Estimates for ideal, clean interfaces

ML-r2SCAN+rVV10 gives cubic ScS(100) on cubic Si(110) (remark: this method failed a lab check: work of separation) a work of separation of 1.7 J/m².
ML-r2SCAN+rVV10 gives monoclinic MoO$_{2}$(010) on orthorhombic Si$_{2}$N$_{2}$O(100) (remark: this method failed a lab check: work of separation) a work of separation of 3.2 J/m².
ML-r2SCAN+rVV10 gives cubic TiRu(110) on hexagonal Tm(0001) a work of separation of 3.6 J/m².
ML-r2SCAN+rVV10 predicts that pyrochlore Bi$_{2}$Ru$_{2}$O$_{7}$(111) on trigonal ZrTe$_{2}$(0001) has a work of separation of 0.4 J/m².
ML-r2SCAN+rVV10 predicts that oP$_{10}$-CrB$_{4}$(001) on monoclinic MoO$_{2}$(100) has a work of separation of 2.6 J/m².
ML-r2SCAN+rVV10 predicts that R-3m Bi(01-12) on P63/mmc Ti2GaC(0001) has a work of separation of 3.1 J/m².
ML-r2SCAN+rVV10 predicts that P21/c SrNb2O6(010) on F-43m GaP(110) has a work of separation of 0.5 J/m².
ML-r2SCAN+rVV10 predicts that AlB2-type ThNi$_{2}$(10$\bar{1}$0) on CaF2-type NiSi$_{2}$(111) has a work of separation of 4.6 J/m².
ML-r2SCAN+rVV10 gives tetragonal Mo$_{3}$B$_{2}$(110) on orthorhombic ZnSb(010) (remark: this method failed a lab check: work of separation) a work of separation of 2.7 J/m².
ML-r2SCAN+rVV10 predicts that Fd-3m ZnRh2O4(111) on Pnma SrZnO2(001) has a work of separation of 1.6 J/m².
ML-r2SCAN+rVV10 predicts that tetragonal TiAl$_{3}$(101) on body-centered cubic Nb(100) has a work of separation of 3.8 J/m².
ML-r2SCAN+rVV10 gives rhombohedral KDyS$_{2}$(10$\bar{1}$4) on cubic ZrO$_{2}$(110) a work of separation of 0.9 J/m².
ML-r2SCAN+rVV10 predicts that hexagonal Zr(10$\bar{1}$0) on orthorhombic SrH$_{2}$(100) (remark: this method failed a lab check: work of separation) has a work of separation of 1.7 J/m².
ML-r2SCAN+rVV10 predicts that I4/mcm CoSn2(100) on I41/amd SrCu2O2(100) (remark: this method failed a lab check: work of separation) has a work of separation of 1.1 J/m².
ML-r2SCAN+rVV10 gives hexagonal TlInS$_{2}$(0001) on rhombohedral CrBr$_{3}$(0001) a work of separation of 0.2 J/m².
ML-r2SCAN+rVV10 predicts that hexagonal FeSn(10$\bar{1}$0) on orthorhombic IrGe(101) has a work of separation of 2.4 J/m².
ML-r2SCAN+rVV10 predicts that tetragonal Mo$_{5}$Ge$_{3}$(100) on tetragonal HfH$_{2}$(112) has a work of separation of 2.3 J/m².
ML-r2SCAN+rVV10 predicts that tetragonal SnF$_{4}$(001) on cubic BAs(110) has a work of separation of 0.3 J/m².
ML-r2SCAN+rVV10 predicts that body-centered cubic Na(110) on orthorhombic KAs(001) (remark: this method failed a lab check: work of separation) has a work of separation of 0.3 J/m².
ML-r2SCAN+rVV10 gives the Sr(001)/rutile-type OsO$_{2}$(101) interface (remark: this method has passed no lab check, and failed one on pairs that react) a work of separation of 2.2 J/m².
ML-r2SCAN+rVV10 predicts that Fm-3m Cu(110) on Fm-3m YB12(110) has a work of separation of 3.3 J/m².
ML-r2SCAN+rVV10 predicts that hexagonal TiB$_{2}$(10$\bar{1}$1) on hexagonal InGaO$_{3}$(0001) (remark: this method failed a lab check: work of separation) has a work of separation of 2.1 J/m².
ML-r2SCAN+rVV10 gives tetragonal TiAl$_{3}$(112) on orthorhombic Rh$_{2}$O$_{3}$(010) (remark: this method failed a lab check: work of separation) a work of separation of 3.9 J/m².
ML-r2SCAN+rVV10 predicts that hexagonal Tc(10$\bar{1}$1) on hexagonal Ru(0001) has a work of separation of 5.5 J/m².